Estimates for ideal, clean interfaces

We ran estimated r2SCAN+rVV10 on Pt(001) on Ta-ended TaN(10−12) (tungsten carbide structure) (remark: this method has passed no lab check, and failed one on pairs that react) and found that its W_sep is 5.9 J m⁻². When orthorhombic Sr3Sn2O7(100)/cubic PbS(100) is calculated with estimated r2SCAN+rVV10, the W_sep is 1.18 J m⁻². When V(110) on GaN(10−10) (wurtzite structure) is calculated with estimated r2SCAN+rVV10 (remark: this method failed its lab check), the W_sep is 3.35 J m⁻². We ran estimated r2SCAN+rVV10 on CsCl-type NdCd(100)/rhombohedral LaCuO3(01-12) and found that its W_sep is 6.34 J m⁻². When P42/mnm Bi2MgO6(100) on P41212 SiO2(001) is calculated with estimated r2SCAN+rVV10, the W_sep is 2.31 J m⁻². When β-Mo2N(100)/rhombohedral BiI3(01-12) is calculated with estimated r2SCAN+rVV10 (remark: this method failed a lab check: work of separation), the W_sep is 1.28 J m⁻². We ran estimated r2SCAN+rVV10 on orthorhombic TiGe2(010)/cubic AlP(111)A (remark: this method failed a lab check: work of separation) and found that its W_sep is 1.47 J m⁻². We ran estimated r2SCAN+rVV10 on cubic Fe(111)/antifluorite Na2O(111) (remark: this method failed a lab check: work of separation) and found that its W_sep is 2.05 J m⁻². When cubic NbC(100)/trigonal CaCd2As2(0001) is calculated with estimated r2SCAN+rVV10 (remark: this method failed a lab check: work of separation), the W_sep is 0.9 J m⁻². We ran estimated r2SCAN+rVV10 on spinel Ag2MoO4(111)/hexagonal MoS2(0001) and found that its W_sep is 0.49 J m⁻². We ran estimated r2SCAN+rVV10 on I4/mmm In(110) on I-4 Cu2ZnSnS4(001) (remark: this method failed a lab check: work of separation) and found that its W_sep is 1.52 J m⁻². We ran estimated r2SCAN+rVV10 on CuZn(110) on Ti-ended Ti2GaC(0001) (211 MAX structure) (remark: this method has passed no lab check, and failed one on pairs that react) and found that its W_sep is 3.96 J m⁻². When hexagonal Nd(0001)/rhombohedral RbLuSe2(10-14) is calculated with estimated r2SCAN+rVV10 (remark: this method failed a lab check: work of separation), the W_sep is 0.89 J m⁻². When cubic Laves phase ZrW2(111)/cubic LuMg(110) is calculated with estimated r2SCAN+rVV10, the W_sep is 3.77 J m⁻². When Fm-3m La(111) on Cmcm HfGe2(001) is calculated with estimated r2SCAN+rVV10, the W_sep is 2.53 J m⁻². We ran estimated r2SCAN+rVV10 on cubic BN(110)/orthorhombic Na2PtO2(001) and found that its W_sep is 0.71 J m⁻². We ran estimated r2SCAN+rVV10 on Im-3m W(110) on P4/mmm K2PdCl4(100) (remark: this method failed a lab check: work of separation) and found that its W_sep is 0.19 J m⁻². We ran estimated r2SCAN+rVV10 on tetragonal CoGa3(001)/cubic NaCl(100) (remark: this method failed a lab check: work of separation) and found that its W_sep is 0.32 J m⁻². When WC-type ZrTe(10-11)/tetragonal PdHg(101) is calculated with estimated r2SCAN+rVV10, the W_sep is 2.22 J m⁻². When fcc Au(111)/tetragonal TiAl3(101) is calculated with estimated r2SCAN+rVV10, the W_sep is 3.28 J m⁻². We ran estimated r2SCAN+rVV10 on Pm-3m Ti3InN(100) on P42/mnm MnO2(110) (remark: this method failed a lab check: work of separation) and found that its W_sep is 4.02 J m⁻². We ran estimated r2SCAN+rVV10 on CsCl-type YbPd(110)/α-Ta(110) and found that its W_sep is 3.39 J m⁻². We ran estimated r2SCAN+rVV10 on cubic LaMg(100)/orthorhombic SrHfO3(101) (remark: this method failed a lab check: work of separation) and found that its W_sep is 2.28 J m⁻². We ran estimated r2SCAN+rVV10 on I4/mmm Gd2BiO2(001) on Imma Zn2SnO4(001) [spinel (100)] (remark: this method failed a lab check: work of separation) and found that its W_sep is 2.76 J m⁻². When rock-salt ThP(100)/α-Al(111) is calculated with estimated r2SCAN+rVV10, the W_sep is 1.35 J m⁻². We ran estimated r2SCAN+rVV10 on P63/mcm Ti5Si3(10-11) on P-421m BaSe3(101) (remark: this method failed a lab check: work of separation) and found that its W_sep is 3.34 J m⁻². We ran estimated r2SCAN+rVV10 on fcc Rh(110)/α-Ga(001) and found that its W_sep is 4.5 J m⁻². When fcc Au(100)/monoclinic HgCdO2(010) is calculated with estimated r2SCAN+rVV10 (remark: this method failed a lab check: work of separation), the W_sep is 1.08 J m⁻². When tetragonal TaO2(100)/CsCl-type SmRh(110) is calculated with estimated r2SCAN+rVV10, the W_sep is 1.91 J m⁻². When Fm-3m Cu(110) on P42/nmc ZrO2(101) is calculated with estimated r2SCAN+rVV10 (remark: this method failed a lab check: work of separation), the W_sep is 1.16 J m⁻². When Fe(110)/TaN(110) (rock salt type) is calculated with estimated r2SCAN+rVV10 (remark: this method has passed no lab check, and failed one on pairs that react), the W_sep is 4.22 J m⁻². When Fm-3m SnTe(111) on C2/c LaNbO4(22-1) is calculated with estimated r2SCAN+rVV10, the W_sep is 0.51 J m⁻².